Neural-network predictions for known or invented materials (not simulated directly).

ML-r²SCAN with HSE06 band edges run on Na₅ReO₆ (C2/m, no. 12), vacant Na site (remark: further charges may be stable) finished: (-1/0) CTL above the VBM = 1.4 eV
ML-r²SCAN with HSE06's shift run on a-Nb–Zr–O–N (30.9 at.% Nb, 5.9 at.% Zr, 12 at.% O and 51.2 at.% N) (remark: a learned potential made the glass; this method failed a lab check) finished: estimated Tauc optical gap = 2.7 eV
ML-r²SCAN+rVV10 with HSE06 band edges run on hexagonal LaSeF(0001) covered by tetragonal IrO₂(110), fit 4 (remark: this method failed a lab check) finished: electron injection barrier = 1.4 eV
ML-DFT-r2SCAN run on Nb₃Au/amorphous Al₂O₃ stack (remark: a learned potential made the glass; this method failed a lab check) finished: WF_eff = 4.1 eV
ML-r²SCAN with HSE06's shift run on amorphous Ge7Ga8Te57Se28 (remark: a learned potential made the glass; this method failed a lab check) finished: estimated Tauc optical gap = 0.7 eV
ML-r²SCAN+rVV10 run on TlH₃Br₄ (R3̄c, no. 167) finished: estimated band gap E_g = 3.9 eV
ML-DFT-r2SCAN run on In (indium) (P6₃/mmc, no. 194), dilute Si solute finished: solution energy relative to the elemental solute = 1.2 eV
an ML model of a dielectric-dependent hybrid with spin–orbit coupling run on junction between SrTi₀.₂₅Sn₀.₇₅O₃ and LaGaO₃ (substrate: NaNbO₃(001)) (remark: this method failed a lab check) finished: electron barrier from SrSn₀.₇₅Ti₀.₂₅O₃ into LaGaO₃ = 0.7 eV